Machine-learning estimates, not calculations

a hexagonal MoC(10-10)/hexagonal Zr5Al3C(0001) stack was studied in surrogate r2SCAN+rVV10, where its work of separation equals 4.47 J/m².
a cubic RuS2(100)/cubic LiBr(100) stack was studied in surrogate r2SCAN+rVV10, where its work of separation equals 0.72 J/m².
Within surrogate r2SCAN+rVV10, Pm-3m ZrIr3(111) on Pm-3m MgAu(111) is found to have a work of separation of 2.77 J/m².
a hexagonal TiB2(10-12)/hexagonal MoTe2(0001) stack was studied in surrogate r2SCAN+rVV10 (remark: this method failed a lab check: work of separation), where its work of separation equals 1.12 J/m².
Within surrogate r2SCAN+rVV10, a cubic V3Si(111)/monoclinic Pd5B2(100) stack is found to have a work of separation of 4.03 J/m².
Within surrogate r2SCAN+rVV10, an orthorhombic Ag3PS4(100)/cubic CaSe(100) stack is found to have a work of separation of 0.57 J/m².
Within surrogate r2SCAN+rVV10, a fcc Cu(100)/tetragonal KInTe2(110) stack (remark: this method failed a lab check: work of separation) is found to have a work of separation of 1.37 J/m².
P42/mnm CrO2(101) on Pnma Cr3C(001) was studied in surrogate r2SCAN+rVV10, where its work of separation equals 4.29 J/m².
Li(110) on WSi-ended W5Si3(110) was studied in surrogate r2SCAN+rVV10 (remark: this method has passed no lab check, and failed one on pairs that react), where its work of separation equals 2.36 J/m².
a cubic ScAs(100)/cubic ScPt3(100) stack was studied in surrogate r2SCAN+rVV10, where its work of separation equals 3.02 J/m².
a cubic MgAg(111)/monoclinic Te2O5(100) stack was studied in surrogate r2SCAN+rVV10 (remark: this method failed a lab check: work of separation), where its work of separation equals 3.61 J/m².
Mo(110) on VN(110) was studied in surrogate r2SCAN+rVV10 (remark: this method has passed no lab check, and failed one on pairs that react), where its work of separation equals 4.35 J/m².
Within surrogate r2SCAN+rVV10, a cubic HfW2(110)/Mn5Si3-type Ti5Si3(10-10) stack is found to have a work of separation of 5.34 J/m².
an orthorhombic NiSi(011)/hexagonal Pd2Ge(10-10) stack was studied in surrogate r2SCAN+rVV10, where its work of separation equals 2.9 J/m².
Cmcm NiB(111) on Cmcm ScGe(001) was studied in surrogate r2SCAN+rVV10, where its work of separation equals 2.57 J/m².
Within surrogate r2SCAN+rVV10, a B1 NdTe(100)/hexagonal V2AlC(0001) stack is found to have a work of separation of 2.32 J/m².
Within surrogate r2SCAN+rVV10, Ag(001) on HfSi2(101) (C49 structure) (remark: this method has passed no lab check, and failed one on pairs that react) is found to have a work of separation of 1.97 J/m².
a rhombohedral Pt2Te3(0001)/body-centered cubic V(110) stack was studied in surrogate r2SCAN+rVV10, where its work of separation equals 2.2 J/m².
Within surrogate r2SCAN+rVV10, Fm-3m PaAs(100) on Cmcm TiSi2(010) is found to have a work of separation of 2.23 J/m².
Within surrogate r2SCAN+rVV10, a tetragonal TiAl(101)/monoclinic Pt3Si(11-1) stack is found to have a work of separation of 4.52 J/m².
a 1:2 ordered perovskite Ba3MgNb2O9(11-20)/orthorhombic SrGd2O4(001) stack was studied in surrogate r2SCAN+rVV10, where its work of separation equals 2.09 J/m².
a body-centered cubic V(110)/hexagonal Ti(10-10) stack was studied in surrogate r2SCAN+rVV10, where its work of separation equals 4.72 J/m².
a Cu3Au-type VIr3(100)/cubic HfB12(100) stack was studied in surrogate r2SCAN+rVV10, where its work of separation equals 6.44 J/m².
In(101) on AlN(11−20) (wurtzite structure) was studied in surrogate r2SCAN+rVV10 (remark: this method failed its lab check), where its work of separation equals 1.1 J/m².
Within surrogate r2SCAN+rVV10, a tetragonal MgF2(110)/tetragonal Ba2ZnN2(110) stack is found to have a work of separation of 0.59 J/m².
Within surrogate r2SCAN+rVV10, C2/m NbTe2(20-1) on Fm-3m LiBr(100) (remark: this method failed a lab check: work of separation) is found to have a work of separation of 0.23 J/m².
Ce(111) on Y-ended YB2(11−21) was studied in surrogate r2SCAN+rVV10 (remark: this method has passed no lab check, and failed one on pairs that react), where its work of separation equals 1.94 J/m².
a cubic ZnS(110)/orthorhombic BaCO3(101) stack was studied in surrogate r2SCAN+rVV10, where its work of separation equals 0.49 J/m².
Within surrogate r2SCAN+rVV10, a cubic Laves phase LuIr2(111)/body-centered cubic W(100) stack is found to have a work of separation of 5.52 J/m².
I4/mmm Hf3Te2(001) on Fm-3m LaTe(100) was studied in surrogate r2SCAN+rVV10, where its work of separation equals 0.62 J/m².
an orthorhombic CaCl2(010)/tetragonal PrOCl(001) stack was studied in surrogate r2SCAN+rVV10, where its work of separation equals 0.49 J/m².
Pmn21 TaIrTe4(001) on I4/mmm In(001) was studied in surrogate r2SCAN+rVV10, where its work of separation equals 0.44 J/m².